| Compound | Space group | Method | Static dielectric constant |
|---|---|---|---|
| CaF6Ge | R-3, #148 | ML-r²SCAN and HSE06 | 4.83 |
| InPaS6Sr2 | P2_1/c, #14 | ML-DFT (PBEsol) | 19.8 |
| niobium(V) oxide (Nb2O5) | Cc, #9 | ML-r2SCAN meta-GGA | 41.3 |
| iridium tetrafluoride (IrF4) | I4/mmm, #139 | ML-r²SCAN and r²SCAN+rVV10 | 5.57 |
| CaLa2O6Sn | P2_1/c, #14 | ML-PBEsol+U | 22.9 |
| CaO2Sr | R-3m, #166 | ML-r²SCANh | 15.8 |
| Ir2S7 | Fd-3m, #227 | ML-r²SCAN and r²SCAN+rVV10 | 11.9 |
| O4Sm2Zn | I4/mmm, #139 | ML-r²SCAN and HSE06 | 36.2 |